Machine-learning estimates, not calculations

When cubic cobalt disilicide (110) with a hexagonal niobium gallium carbide (10$\bar{1}$0) overlayer is calculated with estimated r2SCAN+rVV10, the interfacial work of separation is 2.34 J m-2. We ran estimated r2SCAN+rVV10 on I4/mcm Co2B(211) on Fm-3m KF(100) (remark: this method failed a lab check: work of separation) and found that its interfacial work of separation is 0.54 J m-2.